# Surrogate-model predictions for known or invented materials

Task: estimate the ML-r2SCAN+rVV10 with HSE06 band edges result for Pnma Sr3GeO(100) on I-42d MgSiAs2(110).
Answer: valence band offset Ev(Sr₃GeO) − Ev(MgSiAs₂) 1.12 eV

Q: What does ML-r2SCAN+rVV10 give for silicon(110) grown on tantalum pentoxide (100) (remark: this method failed a lab check)?
A: The W_sep is 1.29 J m⁻².

Task: estimate the ML-r²SCAN result for non-crystalline Al₀.₃₈Si₀.₂₃Y₀.₂₄La₀.₁₅OxNy (N/(N+O) = 0.21) (remark: a learned potential made the glass).
Answer: ε(0) 13.5

Q: What does ML-r²SCAN give for a TiPt₈/gallium nitride (0001) Schottky junction?
A: The interface energy per unit area is 0.69 J m⁻².

Task: estimate the ML-r2SCAN+rVV10 result for W-terminated CuAl2-type ditungsten boride (001) with a nickel monoaluminide (110) overlayer (remark: this method failed a lab check).
Answer: W_sep 4.43 J m⁻²

Q: What does ML-r²SCAN give for the (01-11) surface of Hf6FeCo2Si4 (P3221)?
A: The vacuum work function is 3.96 eV.

Q: What does ML-r2SCAN+rVV10 with HSE06 band edges give for HgCdTe₂(100) [zincblende (110)] covered by potassium telluride (110)?
A: The valence band offset Ev(K₂Te) − Ev(HgCdTe₂) is -0.94 eV.

Task: estimate the ML-r2SCAN+U result for Ca2V2FeMoO11 (P21/c).
Answer: hole mass 21.5 m₀

Q: What does ML-r²SCAN give for an YAu/silicon(111) Schottky junction, with interfacial Ge?
A: The interface energy per unit area is 0.17 J m⁻².

Task: estimate the ML-r2SCAN+rVV10 result for In₂AlAs₃ (I4̄m2, tetragonal) (at a temperature of 300 K).
Answer: monoisotopic lattice thermal conductivity 17.8 W m-1 K-1

Task: estimate the ML-r²SCAN result for LaCuAuIn (F-43m).
Answer: formation energy per atom -0.50 eV/atom

Q: What does ML-r2SCAN+rVV10 give for Sn-terminated 211 MAX-type zirconium tin carbide (0001) with a titanium(0001) overlayer (remark: this method failed a lab check)?
A: The W_sep is 3.59 J m⁻².

Task: estimate the ML-r2SCAN+rVV10 result for a NaLi₃Co₄C₄(0001) slab (P3̄m1, trigonal).
Answer: vacuum work function 2.58 eV

Task: estimate the ML-r²SCAN result for ScCuSn (P-6m2).
Answer: predicted bandgap energy 0.00 eV

Task: estimate the ML-r²SCAN result for a dilute Ba solute in Cr (P63/mmc).
Answer: solution enthalpy referenced to the pure solute element 6.55 eV

Task: estimate the ML-r2SCAN+rVV10 with HSE06 band edges result for the aluminum(111)/zinc orthostannate (001) [spinel (100)] interface (remark: this method failed a lab check).
Answer: Schottky barrier to the conduction band -0.09 eV